Neural-network predictions for real and hypothetical materials:

Crystal, Symmetry, System, Functional, Remark, Result
PbI2(0001) [4H polytype] on top of BAs(110), -, -, ML-r²SCAN+rVV10 with HSE06 band edges, -, VBO (PbI2 relative to BAs) -1.23 eV
TiNiZn2, I4/mmm, -, ML-r2SCAN, -, ΔHf -0.27 eV atom⁻¹
monoclinic AgNi3Pt2, No. 12, (11-3) surface plane, ML-r2SCAN, -, meta-GGA (r2SCAN) adsorption energy for *H -0.55 eV
a-Zr15.8Hf11Mg9.9O63.4, -, -, ML-r2SCAN, a learned potential made the glass, static dielectric constant 19.7
ErGa2–InAs(110) interface, -, -, ML-r2SCAN, -, interfacial energy 0.21 J m⁻²
KHoO2, P21/m, at 300 K, ML-r2SCAN, -, κ_lat without phonon-isotope scattering 7.2 W/m-K
tetragonal Ba3Ca3V2O14, No. 122, -, ML-GW (G₀W₀@HSE06), -, predicted E_gap 5.91 eV
monoclinic Eu2(CN2)Cl2, No. 12, (201) surface plane, ML-r2SCAN, -, VBM depth below vacuum 2.90 eV
ZrO2-terminated cubic perovskite-structured BaZrO3(001)/Cu3Au(111) interface, -, -, ML-r²SCAN+rVV10 with HSE06 band edges, -, n-type Schottky barrier height 1.85 eV
monoclinic Ca3Pd3Sn8, No. 12, "interstitial tin diffusion, path: the easiest", ML-r²SCAN on a learned potential's paths, -, migration barrier Em 0.23 eV
GaN channel with an amorphous Al0.7P0.3O1.31N0.33 dielectric, -, -, ML-r²SCAN with hybrid band edges, a learned potential made the glass; this method failed a lab check, CBO (Al0.7P0.3O1.31N0.33 relative to GaN) 3.13 eV
monoclinic Nb4Sn5P12Se2S9, No. 11, temperature: 300, ML-r²SCAN+rVV10, -, mean κ_lat at 300 K with no phonon–isotope scattering (r2SCAN phonon BTE) 1.88 W/m-K